About these data: all values are estimated by a machine-learned model of the named method and are neither calculated nor measured. Some random noise has been added.

Surrogate r2SCAN | a layer of Ca(001) on a substrate of aluminium diboride-type ScB2(10-11) with an amount of C equivalent to 1.88 ML sandwiched between them (remark: not checked against measurements) | film-substrate work of separation (including relaxation, with the impurity remaining on the surface where it is more stable) | 1.74 J/m²
For the binding energy of the added interstitial of a cluster of two In substituted next to a vacancy in silicon after capturing interstitial Ag (remark: all defects neutral), surrogate HSE06 yields 3.22 eV.
Next is the 1NN complex of one Fe atom in an interstitial position with an interstitial H atom in Si, where surrogate HSE06 puts the binding energy (cost of moving the two defects far apart, all species neutral) at about 1.4 eV.
For an interface between Mo3Ge and Si(001) containing interstitial F (remark: an idealized interface), the segregation energy per atom (most stable interface position minus a position inside the semiconductor) expected from surrogate r2SCAN is about -1.56 eV.
According to surrogate HSE06, the pair binding energy for the nearest-neighbour configuration of Pt at an interstitial site and the Cr interstitial in In2O3 (Ia-3) (remark: all defects neutral) equals 2.01 eV.
According to surrogate HSE06, the defect-pair binding energy (all species neutral, positive for attraction) for the Na_i defect and Se at a site normally held by Ge side by side in germanium equals 0.9 eV.
For a complex of the Fe interstitial and interstitial Cr at nearest-neighbour separation in Si2N2O, the pair binding strength (energy by which the neutral pair lies below its separate neutral constituents) expected from surrogate HSE06 is about 2.72 eV.
The short answer is that the surrogate r2SCAN+rVV10 relaxed adhesion energy (work per area to split the interface, minimized over which surface keeps the impurity) for Nb(110) deposited over 5.5 Cl atoms per square nanometre on anti-rutile-type Ti2N(111) (remark: this method has passed no lab check, and failed one on pairs that react) is about 0.6 J/m2.
